Estimated by a model fitted to DFT

Within ML-r2SCAN+rVV10, Cu2ZnSnS4 (100) on Cs2S (100) is found to have a work of separation of 0.58 J/m².

Within ML-r2SCAN+rVV10, Ti3O (0001) on PrN (100) (remark: this method failed a lab check: work of separation) is found to have a work of separation of 2.7 J/m².

CaMg2N2 (10-11) on SrSiO3 (10-1) was studied in ML-r2SCAN+rVV10, where its work of separation equals 0.65 J/m².

Cu3Au(111) on KBr(110) (rock salt structure) was studied in ML-r2SCAN+rVV10 (remark: this method failed a lab check: a work of adhesion's change between two substrates), where its work of separation equals 0.49 J/m².